Machine-learning estimates, not calculations

| crystal | symmetry | case | theory | migration barrier [eV] |
|---|---|---|---|---|
| HfO2 | P21/c | Ru atom at an interstitial site in the +1 charge state, monoclinic | surrogate r2SCAN | 3.13 |